GaAs1−xSbx (x = 0.875)–InxAl1−xAs (x = 0.625) heterointerface on a (001) AlSb substrate by ML-HSE06 + spin-orbit coupling (remark: this method failed a lab check) → valence band step from the second layer to the first layer 0.6 eV
GaAs–GaAs1−xPx (x = 0.625) heterointerface on a (110) GaAs substrate by ML-HSE06 + spin-orbit coupling (remark: this method failed a lab check) → valence band step from the second layer to the first layer 0.2 eV
In0.1875Al0.5Ga0.3125P–In0.5Ga0.5As0.75P0.25 heterointerface on a (110) GaP0.8125Sb0.1875 substrate by ML-HSE06 + spin-orbit coupling (remark: this method failed a lab check) → valence band step from the second layer to the first layer -0.9 eV
Cd0.1875Mg0.8125S0.6875Se0.3125–Ge1−xSnx (x = 0.0625) heterointerface on a (001) Ge substrate by ML-HSE06 + spin-orbit coupling (remark: this method failed a lab check) → valence band step from the second layer to the first layer -2.3 eV
In0.25Ga0.75N/Mg0.1875Cd0.0625Zn0.75O on GaN(10−10) by ML-HSE06 + spin-orbit coupling (remark: this method failed a lab check) → valence band step from the second layer to the first layer 0.3 eV
InxAl1−xN (x = 0.125)–InxGa1−xN (x = 0.125) heterointerface on a (0001) Al0.5Ga0.5N substrate by ML-HSE06 + spin-orbit coupling (remark: this method failed a lab check) → valence band step from the second layer to the first layer -0.7 eV
InxGa1−xAs (x = 0.875)–GaAs1−xSbx (x = 0.875) heterointerface on a (001) Al0.9375Ga0.0625Sb substrate by ML-HSE06 + spin-orbit coupling (remark: this method failed a lab check) → valence band step from the second layer to the first layer -0.5 eV
GaAs1−xPx (x = 0.875)–GaAs1−xPx (x = 0.5) heterointerface on a (001) GaAs0.625Sb0.375 substrate by ML-HSE06 + spin-orbit coupling (remark: this method failed a lab check) → valence band step from the second layer to the first layer -0.1 eV
InAs1−xSbx (x = 0.125)–InxAl1−xSb (x = 0.25) heterointerface on a (001) AlSb substrate by ML-HSE06 + spin-orbit coupling (remark: this method failed a lab check) → valence band step from the second layer to the first layer -0.2 eV
InSb/InAs0.5P0.5 on InAs(001) by ML-HSE06 + spin-orbit coupling (remark: this method failed a lab check) → valence band step from the second layer to the first layer 1.1 eV
Si1−xGex (x = 0.9375)–Si1−xGex (x = 0.34375) heterointerface on a (001) Si0.75Ge0.25 substrate by ML-HSE06 + spin-orbit coupling (remark: this method failed a lab check) → valence band step from the second layer to the first layer 0.6 eV
In0.75Al0.25P0.9375Sb0.0625–GaSb heterointerface on a (001) InP substrate by ML-HSE06 + spin-orbit coupling (remark: this method failed a lab check) → valence band step from the second layer to the first layer -1.2 eV
Cd0.25Mg0.75Se0.75Te0.25/InAs0.1875P0.8125 on Hg0.25Mg0.75Se(001) by ML-HSE06 + spin-orbit coupling (remark: this method failed a lab check) → valence band step from the second layer to the first layer -0.6 eV
ZnSe1−xTex (x = 0.3125)–Pt heterointerface on a (001) Si0.5Ge0.5 substrate by ML-HSE06 + spin-orbit coupling (remark: this method failed a lab check) → valence band step from the second layer to the first layer 0.2 eV
In0.1875Al0.5Ga0.3125P–InxAl1−xP (x = 0.0625) heterointerface on a (110) GaAs substrate by ML-HSE06 + spin-orbit coupling (remark: this method failed a lab check) → valence band step from the second layer to the first layer 0.2 eV
InxGa1−xAs (x = 0.375)–Ge heterointerface on a (001) In0.25Ga0.75As substrate by ML-HSE06 + spin-orbit coupling (remark: this method failed a lab check) → valence band step from the second layer to the first layer -0.5 eV
InxGa1−xP (x = 0.25)–AlP1−xSbx (x = 0.25) heterointerface on a (001) ZnSe substrate by ML-HSE06 + spin-orbit coupling (remark: this method failed a lab check) → valence band step from the second layer to the first layer -0.1 eV
AlxGa1−xP (x = 0.375)–InxGa1−xAs (x = 0.0625) heterointerface on a (001) GaAs substrate by ML-HSE06 + spin-orbit coupling (remark: this method failed a lab check) → valence band step from the second layer to the first layer -0.5 eV
In0.875Ga0.125As0.625P0.375/InAs0.375P0.625 on InP(001) by ML-HSE06 + spin-orbit coupling (remark: this method failed a lab check) → valence band step from the second layer to the first layer 0.1 eV
InxGa1−xAs (x = 0.9375)–In0.3125Al0.0625Ga0.625As heterointerface on a (001) InP substrate by ML-HSE06 + spin-orbit coupling (remark: this method failed a lab check) → valence band step from the second layer to the first layer 0.1 eV
Zn0.375Cd0.625Se/In0.375Al0.625As on GaSb(001) by ML-HSE06 + spin-orbit coupling (remark: this method failed a lab check) → valence band step from the second layer to the first layer -0.6 eV
GaAs1−xSbx (x = 0.875)–In0.5Al0.5As0.5Sb0.5 heterointerface on a (001) In0.875Al0.125As substrate by ML-HSE06 + spin-orbit coupling (remark: this method failed a lab check) → valence band step from the second layer to the first layer 0.4 eV
Zn0.4375Cd0.5625Se/MgS0.0625Se0.9375 on InP(001) by ML-HSE06 + spin-orbit coupling (remark: this method failed a lab check) → valence band step from the second layer to the first layer 0.9 eV
CdTe/HgSe on CdTe(110) by ML-HSE06 + spin-orbit coupling (remark: this method failed a lab check) → valence band step from the second layer to the first layer -0.1 eV
ZnxCd1−xSe (x = 0.1875)–HgxCd1−xSe (x = 0.4375) heterointerface on a (001) ZnTe substrate by ML-HSE06 + spin-orbit coupling (remark: this method failed a lab check) → valence band step from the second layer to the first layer -0.2 eV
InxGa1−xAs (x = 0.625)–In0.1875Al0.8125As0.5Sb0.5 heterointerface on a (110) InP substrate by ML-HSE06 + spin-orbit coupling (remark: this method failed a lab check) → valence band step from the second layer to the first layer -0.1 eV
AlxGa1−xP (x = 0.8125)–InxAl1−xAs (x = 0.125) heterointerface on a (001) AlP substrate by ML-HSE06 + spin-orbit coupling (remark: this method failed a lab check) → valence band step from the second layer to the first layer -0.7 eV
Al0.0625Ga0.9375As/In0.4375Ga0.5625P on GaAs(110) by ML-HSE06 + spin-orbit coupling (remark: this method failed a lab check) → valence band step from the second layer to the first layer 0.4 eV
InxAl1−xAs (x = 0.75)–In0.9375Al0.0625As0.4375P0.5625 heterointerface on a (001) AlAs0.25Sb0.75 substrate by ML-HSE06 + spin-orbit coupling (remark: this method failed a lab check) → valence band step from the second layer to the first layer 0.1 eV
Si1−xGex (x = 0.5)–Ge heterointerface on a (110) GaAs substrate by ML-HSE06 + spin-orbit coupling (remark: this method failed a lab check) → valence band step from the second layer to the first layer -0.3 eV
Ge–InxAl1−xAs (x = 0.6875) heterointerface on a (001) Si substrate by ML-HSE06 + spin-orbit coupling (remark: this method failed a lab check) → valence band step from the second layer to the first layer 0.5 eV
Zn0.6875Mg0.3125Se/GaP on AlAs(001) by ML-HSE06 + spin-orbit coupling (remark: this method failed a lab check) → valence band step from the second layer to the first layer -0.8 eV